Surrogate-model predictions for materials that may not exist

Calculations on Cd(0001) on BaO(001) (rock salt structure) with ML-r2SCAN+rVV10 with HSE06 band edges yield an n-type Schottky barrier of 1.4 eV.
Calculations on the interface between Ga(010) and YF$_{3}$(001) with ML-r2SCAN+rVV10 with HSE06 band edges yield an n-type Schottky barrier of 4.2 eV.